Estimated by a model fitted to DFT

Crystal, Symmetry, System, Method, Remark, Result
3C-SiC, F-43m, Br on C's site next to Ge on Si's site, estimated HSE06, -, "association energy (Br(C)•• + Ge(Si)× → (Br(C)–Ge(Si))••, positive means attraction) 0.02 eV"
bixbyite indium(III) oxide, Ia-3, indium-site yttrium complexed with the oxygen vacancy, estimated HSE06, -, "association energy (Y(In)× + V(O)•• → (Y(In)–V(O))••, positive means attraction) -0.14 eV"
quartz (silicon dioxide), P3_221, potassium at an interstitial site complexed with a native oxygen interstitial, ML-HSE06, -, "association energy (K(i)• + O(i)′ → (K(i)–O(i))×, positive means attraction) 1.7 eV"
baddeleyite-type hafnia, -, hafnium-site tantalum complexed with manganese at an interstitial site, estimated HSE06, shallow levels aren't counted, transition level ε(-2/-1) measured from the VBM 5.32 eV